Estimated by a model fitted to DFT

Crystal, Functional, Remark, Result
Fm-3m Ag(100) on I-42d AgGaSe2(110), ML-r2SCAN+rVV10, this method failed a lab check: work of separation, work per unit area to separate the interface into two free surfaces 1.03 J m-2
Pna21 MgGeN2(010) on P4/nmm SnO(001), ML-r2SCAN+rVV10, -, work per unit area to separate the interface into two free surfaces 0.63 J m-2
indium (101)–divanadium carbide (110) interface, ML-r2SCAN+rVV10, "this method has passed no lab check, and failed one on pairs that react", reversible work per unit area to separate the interface into two free surfaces 2.62 J m-2
orthorhombic scandium monogermanide (010)/hexagonal Pt2Ge (10-10) interface, ML-r2SCAN+rVV10, -, work per unit area to separate the interface into two free surfaces 2.91 J m-2
cubic LaPb3 (100)/cubic LaNi2 (110) interface, ML-r2SCAN+rVV10, -, work per unit area to separate the interface into two free surfaces 1.95 J m-2
P63/mmc Tm(0001) on Fd-3m LaRu2(111), ML-r2SCAN+rVV10, -, work per unit area to separate the interface into two free surfaces 2.89 J m-2
CuAu (101)–nickel germanide (011) interface, ML-r2SCAN+rVV10, "this method has passed no lab check, and failed one on pairs that react", reversible work per unit area to separate the interface into two free surfaces 2.05 J m-2
cubic sodium chloride (100)/tetragonal CuPN2 (101) interface, ML-r2SCAN+rVV10, -, work per unit area to separate the interface into two free surfaces 0.67 J m-2
zirconium (0001)–tungsten monoboride (110) interface, ML-r2SCAN+rVV10, "this method has passed no lab check, and failed one on pairs that react", reversible work per unit area to separate the interface into two free surfaces 4.6 J m-2
cubic tantalum (111)/tetragonal SrNb4O6 (001) interface, ML-r2SCAN+rVV10, -, work per unit area to separate the interface into two free surfaces 2.38 J m-2
I4/m Ti5Se4(100) on Pm-3m SrTiO3(110), ML-r2SCAN+rVV10, this method failed a lab check: work of separation, work per unit area to separate the interface into two free surfaces 0.65 J m-2
cubic cadmium sulfide (110)/orthorhombic barium indate (100) interface, ML-r2SCAN+rVV10, -, work per unit area to separate the interface into two free surfaces 1.76 J m-2
cubic MgAg (100)/tetragonal niobium tetratelluride (110) interface, ML-r2SCAN+rVV10, -, work per unit area to separate the interface into two free surfaces 1.35 J m-2
cubic cobalt (111)/rhombohedral NaHoS2 (0001) interface, ML-r2SCAN+rVV10, this method failed a lab check: work of separation, work per unit area to separate the interface into two free surfaces 0.44 J m-2
cubic strontium manganite (111)/monoclinic ditellurium pentoxide (001) interface, ML-r2SCAN+rVV10, -, work per unit area to separate the interface into two free surfaces 1.66 J m-2
CuZn (110)–ditungsten carbide (111) interface, ML-r2SCAN+rVV10, "this method has passed no lab check, and failed one on pairs that react", reversible work per unit area to separate the interface into two free surfaces 3 J m-2